Values estimated by a neural network for real and hypothetical materials

VScO<sub>4</sub> (space group I4<sub>1</sub>/a, no. 88), Cl<sub>O</sub> by ML-HSE06 (remark: further charges may be stable) => transition level above valence band (+1/0) 2.33 eV
Zr<sub>2</sub>YKTe<sub>6</sub> (space group C2, no. 5), Y<sub>i</sub> by ML-HSE06 (remark: further charges may be stable) => transition level above valence band (+1/0) 0.97 eV